ML estimates for known or invented materials (not calculations)

Compound  Space group  Method  Direct absorption onset at α = 1 μm⁻¹ [eV]
C₄H₆O₄Zn  P2₁  ML-r2SCAN+rVV10 shifted to the HSE06 gap  7.01
O₆Ru₂Si  R3̄  ML-r2SCAN+U shifted to the HSE06 gap  1.87
H₆IrNd  P3̄  ML-r2SCAN shifted to the HSE06 gap  3.60
Br₉Er₂I₃Li₆  C2  ML-r2SCAN+rVV10 shifted to the HSE06 gap  5.03
F₆ReZn  R3̄  ML-r2SCAN shifted to the HSE06 gap  4.42
RbPTeO2  Immm  ML-r2SCAN+rVV10 shifted to the HSE06 gap  3.02
Ag₂CaO₄  I4₁/amd  ML-r2SCAN shifted to the HSE06 gap  2.93
LaNd₁₂Te₂₄Y₃  R3m  ML-r2SCAN+rVV10 shifted to the HSE06 gap  1.87
Br₂S₂Sn₃  C2/m  ML-r2SCAN+rVV10 shifted to the HSE06 gap  1.78
Mn₂O₇Tl₂  Fd3̄m  ML-r2SCAN+U shifted to the HSE06 gap  2.13
Ca₃Ce₂HfN₆  C2/m  ML-r2SCAN shifted to the HSE06 gap  2.26
CsLiMgS₂  I4̄m2  ML-r2SCAN shifted to the HSE06 gap  4.56